Approximate values from a learned model for real and hypothetical materials (not calculations)

At the ML-r2SCAN+rVV10 level, Al2 Ga1 Se1 (space group R-3m, No. 166) shows a volume of 21.2 Å³/atom.
At the ML-r2SCAN meta-GGA level, CoGaZn (space group I4/mmm) shows a volume of 13.7 Å³/atom.
At the ML-r2SCAN+U+rVV10 level, At5 Cl1 Mo1 Rb2 (space group Fmm2, No. 42) shows a volume of 40.8 Å³/atom.
According to ML-r2SCAN+rVV10, Sc6BiAs2O3 (space group C2/m) has a volume of 17.3 Å³/atom.
At the ML-DFT (PBEsol) level, Pd48SiP15 (space group Cm) shows a volume of 14.3 Å³/atom.
According to ML-r2SCAN meta-GGA, V2W2C3 (space group I4/mmm) has a volume of 10.4 Å³/atom.
At the ML-r2SCAN meta-GGA level, Pd1 Rh2 Sn1 (space group I4/mmm, No. 139) shows a volume of 15.4 Å³/atom.
At the ML-r2SCAN meta-GGA level, Sb6 Ti23 (space group Fm-3m, No. 225) shows a volume of 17.7 Å³/atom.
According to ML-r2SCAN+U, Co1 Mn16 Ni7 O48 (space group P-31m, No. 162) has a volume of 9.65 Å³/atom.
According to ML-r2SCAN meta-GGA, Ca2 Li1 O6 Ru1 (space group P4mm, No. 99) has a volume of 11.9 Å³/atom.
At the ML-r2SCAN meta-GGA level, Mo12 Sn1 V8 W2 (space group Amm2, No. 38) shows a volume of 14.8 Å³/atom.
At the ML-r2SCAN+rVV10 level, Te1 W1 (space group Pnma, No. 62) shows a volume of 24.3 Å³/atom.